Estimated by a model fitted to DFT

compound & case & functional & long-range migration barrier [eV] \\
\hline
Hf0.5Zr0.5O2 in hafnia's polar orthorhombic form, with Hf and Zr in alternate (001) planes & interstitial Mg atoms in the 0 charge state & surrogate r2SCAN & 1.69 \\